Calculated results with some random noise added

Crystal & Symmetry & System & Theory & Remark & Result \\
\hline
YF3 & Pnma & interstitial Ti in charge state +4, orthorhombic & approximate r2SCAN & - & hopping barrier for long-range diffusion (along [0 1 0]) 1.6 eV \\
HfO2 & Pca21 & interstitial Si diffusion, polar orthorhombic, charge 0 & approximate r2SCAN & - & migration barrier (along [0 0 1]) 2.03 eV \\
germanium & - & vacancy-assisted C on Ge sites (with V_Ge) [0] & approximate r2SCAN & The final single points moved r2SCAN's barrier by -0.16 eV, so it depends on the k-points, or on which electronic state a run finds; At the lowest form or the saddle a carrier is only weakly bound, and spreads over much of the supercell & activation energy for migration (in all three dimensions) 2.61 eV \\
WSe2 & P63/mmc & migration of interstitial gold, bulk 2H, charge +1 & approximate r2SCAN & r2SCAN's barrier changed by -0.12 eV from the smaller supercell to the larger, so it may not be converged in the cell's size & rate-limiting migration barrier (within the (0 0 1) plane) 0.59 eV \\